{"compound": "Ta7Nb8MoP8O48", "space_group": "No. 160", "method": "ML-r²SCAN+U", "transverse sound speed [km/s]": 3.46}
{"compound": "Lu3Be7Ag3HgTe14", "space_group": "No. 113", "system": "chromium substituting for lutetium, growth conditions giving the lowest defect formation energy", "method": "ML-r²SCAN+rVV10 with HSE06 band edges", "remark": "further charges may be stable", "formation energy with Fermi level at valence band top (charge -1) [eV]": 1.46}